Estimated by a model fitted to DFT

Crystal & Method & Ideal work of separation [J/m²] \\
\hline
P-6m2 WC(10-10) on P63/mmc Ta4AlC3(0001) & estimated r2SCAN+rVV10 & 5.9 \\
film of TaSe3 (001) on Ta3Al2C (110) & estimated r2SCAN+rVV10 & 2.07 \\
film of WSi2 (101) on Mg (10-11) & estimated r2SCAN+rVV10 & 2.18 \\
film of Pt (100) on V3Si (110) & estimated r2SCAN+rVV10 & 6.22 \\